Ag alloyed with Y (T = 550 K) by ML-DFT-r2SCAN → grain boundary segregation free energy -0.42 eV
rhombohedral F6PtZn in No. 148, at T = 300 K by ML-DFT-r2SCAN → κL (isotopically pure) 7.0 W/(m K)
rhombohedral C2TeY4 in No. 166 by ML-r2SCAN+rVV10 → K0 73 GPa
triclinic Ga3Mg2ZnZr in No. 2 by ML-DFT-r2SCAN → estimated bandgap energy 0.00 eV
monoclinic Br3MnTe6 in No. 8 by ML-r2SCAN+rVV10 → Tr(κL)/3 of the isotopically pure material at 300 K (BTE, r2SCAN functional) 0.92 W/(m K)
Fe(110) coating on CoSi2(111) (fluorite type) by ML-r2SCAN+rVV10 (remark: this method failed a lab check) → interfacial work of separation 4.17 J m⁻²
Na3Ca2TiSe6 in C2/m by ML-DFT-HSE06 → estimated bandgap energy 0.00 eV
amorphous aluminum silicon lanthanum oxide (Si/(Al+Si+La) = 0.28, La/(Al+Si+La) = 0.08) by ML-DFT-HSE06 (remark: a learned potential made the glass) → estimated E_gap (incl. tail states) 5.50 eV
monoclinic Bi4NiPt in No. 10 by ML-r2SCAN+rVV10 → ΔHf -0.12 eV atom⁻¹
cubic Bi30GeIn32Te in No. 215, (1 1 0)-oriented surface by an ML model of the study of adsorption in HSE06+D4 (starting from r2SCAN+rVV10's structures) → HSE06-D4 adsorption energy of CO -0.31 eV
hexagonal Cu4Ge2Ti3 in No. 189, neutral germanium vacancy defect (v(Ge)), Ge-rich by ML-DFT-r2SCAN → formation energy 2.98 eV
orthorhombic Li7Mg3O5Ta3 in No. 69 by ML-r2SCAN+rVV10 → K0 93 GPa
AlO2H(100) on top of CdSnAs2(110), coincidence cell 2 by ML-r2SCAN+rVV10 with HSE06 band edges → VBM of the film relative to the substrate -3.21 eV
La3In/In2AsP(001) interface by ML-DFT-r2SCAN → energy per unit interface area -2.46 J m⁻²
tetragonal Ga4Ge5Pt2Si3 in No. 115 by ML-DFT-r2SCAN → estimated bandgap energy 0.00 eV
orthorhombic Ba2H4Pt in No. 71 by ML-r2SCAN+rVV10 → electron effective mass m* 0.60 m₀